Rough figures, taken from calculations and perturbed at random

At the approximate HSE06 hybrid DFT level, a H_i-S_O pair in monoclinic Ga2O3 (remark: at or just beyond a band edge in HSE06) shows an E(+/-) - E_VBM of 4.84 eV.
According to approximate r2SCAN meta-GGA, diffusion of interstitial Ge in ZnO (q=+2) (remark: In r2SCAN a form with the displaced host atom further from the guest, or the host further rearranged, lies up to 0.3 eV below the lowest compact form) has a migration energy in the (0 0 1) plane of 0.65 eV.
According to approximate HSE06 hybrid DFT, a H_i-Ge_La pair in A-type La2O3 (remark: the host may rearrange around Ge_La–H_i(-2); some electrons of Ge_La–H_i(-3) may be the host's own; the host may rearrange around Ge_La–H_i(-3)) has an E(2-/3-) - E_VBM of 5.27 eV.
At the approximate HSE06 hybrid DFT level, a Si_Hf-Si_Hf pair in ordered Hf0.5Zr0.5O2 in Pc (ordered mixed crystal) shows a binding energy for neutral pair from neutral constituents (energy released on pairing) of 0.92 eV.
At the approximate HSE06 hybrid DFT level, O on P's site next to O on P's site in zinc-blende InP in F-43m shows a binding energy for Fermi level in the middle of the gap (energy released on pairing) of 0.13 eV.
According to approximate r2SCAN meta-GGA, diffusion of interstitial P in SiO2 in P3_221 (α-quartz, q=+1) (remark: The lowest form's or the saddle's largest moves, in the smaller cell and then in HSE06, add up to over 0.8 Å, so HSE06's value is less sure) has an E_mig along [0 0 1] of 1.17 eV.
According to approximate HSE06 hybrid DFT, a vacancy of W next to interstitial H in 2H-WSe2 in P63/mmc has a binding energy for Fermi level at the valence band maximum (energy released on pairing) of 0.48 eV.
At the approximate HSE06 hybrid DFT level, Ga on Si's site next to interstitial F in diamond cubic Si in Fd-3m shows a binding energy for Ga_Si^{-} + F_i^{+} ⇌ (Ga_Si–F_i)^{0} (energy released on pairing) of 0.62 eV.
At the approximate HSE06 hybrid DFT level, a V_O-N_O pair in cubic Sc2O3 in Ia-3 (remark: N_O–v_O(+6) may not be converged) shows an E(6+/4+) - E_VBM of 0.89 eV.
At the approximate HSE06 hybrid DFT level, diffusion of interstitial H in C in Fd-3m (diamond-cubic, q=-1) shows a migration energy (E_m) for three-dimensional transport of 2.08 eV.
At the approximate HSE06 hybrid DFT level, O on N's site next to S on N's site in wurtzite AlN in P63mc shows an E(2+/0) - E_VBM of 4.82 eV.
At the approximate r2SCAN meta-GGA level, diffusion of interstitial C in GeO2 in P3_121 (α-quartz, q=+4) (remark: r2SCAN's barrier changed by +0.40 eV from the smaller supercell to the larger, so it may not be converged in the cell's size; In r2SCAN a form with the displaced host atom further from the guest, or the host further rearranged, lies up to 0.3 eV below the lowest compact form) shows a migration energy (E_m) for three-dimensional transport of 1.07 eV.
According to approximate HSE06 hybrid DFT, Sc on Ga's site next to interstitial Ga in wurtzite GaN in P63mc (remark: Sc_Ga–Ga_i(+3) has rearranged away from the named sites) has a binding energy for Sc_Ga^{0} + Ga_i^{3+} ⇌ (Sc_Ga–Ga_i)^{3+} (energy released on pairing) of 1.51 eV.
At the approximate HSE06 hybrid DFT level, Nb on Hf's site next to Sr on Hf's site in monoclinic HfO2 in P21/c (remark: the host may rearrange around Nb_Hf–Sr_Hf(+2); a lower state of Nb_Hf–Sr_Hf(+2) may be missing; the host may rearrange around Nb_Hf–Sr_Hf(+1)) shows an E(2+/+) - E_VBM of 0.29 eV.
At the approximate HSE06 hybrid DFT level, a Hf_Al-C_Al pair in alpha-Al2O3 (remark: C_Al–Hf_Al(0) has rearranged away from the named sites) shows a binding energy for C_Al^{-} + Hf_Al^{+} ⇌ (C_Al–Hf_Al)^{0} (energy released on pairing) of 2.28 eV.
At the approximate r2SCAN meta-GGA level, diffusion of interstitial Co in Si2N2O in Cmc2_1 (orthorhombic, q=0, unpaired electrons: 1) shows an E_mig along [0 0 1] of 1.06 eV.
According to approximate HSE06 hybrid DFT, a Ca_Zr-Ca_Zr pair in baddeleyite (ZrO2) (remark: the host may rearrange around Ca_Zr–Ca_Zr(-2); the host may rearrange around Ca_Zr(0)) has a binding energy for Ca_Zr^{2-} + Ca_Zr^{0} ⇌ (Ca_Zr–Ca_Zr)^{2-} (energy released on pairing) of 0.88 eV.
At the approximate HSE06 hybrid DFT level, a Mg_Ti-Al_Ti pair in antiferrodistortive SrTiO3 (remark: sensitive to the host's soft mode; the perfect host can distort, which the reference lacks; the host may rearrange around Al_Ti–Mg_Ti(0)) shows an E(0/-) - E_VBM of 0.36 eV.
At the approximate HSE06 hybrid DFT level, diffusion of interstitial Mg in YOF in R-3m (rhombohedral, q=+2) (remark: The lowest form's or the saddle's largest moves, in the smaller cell and then in HSE06, add up to over 0.8 Å, so HSE06's value is less sure) shows a migration energy (E_m) for three-dimensional transport of 2.93 eV.
According to approximate HSE06 hybrid DFT, C on Si's site next to vanadium (V, which isn't a vacancy) on Si's site in 4H-SiC in P63mc has a binding energy for Fermi level at the conduction band minimum (energy released on pairing) of 0.22 eV.
According to approximate HSE06 hybrid DFT, Y migration by the vacancy mechanism in GaP in F-43m (zinc-blende, on Ga's site, paired with a vacancy of Ga, charge -3) has a migration energy (E_m) for three-dimensional transport of 2.56 eV.
At the approximate HSE06 hybrid DFT level, a F_i-V_Si pair in zinc-blende Si0.5Ge0.5 (ordered mixed crystal) (remark: v_Si–F_i(-1) can rearrange into a lower defect; v_Si–F_i(-2) can rearrange into a lower defect) shows an E(-/2-) - E_VBM of 0.52 eV.
According to approximate HSE06 hybrid DFT, the Sn–vacancy pair moving on the Zn sublattice in ZnSe (q=0) has a migration energy (E_m) for three-dimensional transport of 1.02 eV.
According to approximate HSE06 hybrid DFT, diffusion of interstitial Zn in ordered In0.5Ga0.5As in P-4m2 (ordered zinc-blende, q=+2) has a migration energy in the (0 0 1) plane of 0.95 eV.